| Compound | Symmetry | System | Theory | Surface energy σ [J/m2] |
|---|---|---|---|---|
| ordered Hg0.125Zn0.875InAsS | #1 | (-412) face | ML-r²SCAN | 0.51 |
| Ni23Ge6Te4 | C2/m | (001) surface | ML-r²SCAN+rVV10 | 0.21 |
| Ga2Cu6Si3GeO16 | P-1 | (1-10) surface | ML-r²SCAN | 0.69 |
| CuPoO3 | #12 | (001) face | ML-r²SCAN+U+rVV10 | 0.49 |
| SrRuO3 | #166 | (10-14) face | ML-r²SCAN | 1.16 |
| Mg5Ge6Sb12 | P42 | (111) surface | ML-r²SCAN+rVV10 | 0.63 |
| CaRh2Ga2 | I4/mmm | (114) surface | ML-r²SCAN | 1.31 |
| RhPtSb2 | #164 | (10-13) face | ML-r²SCAN | 0.94 |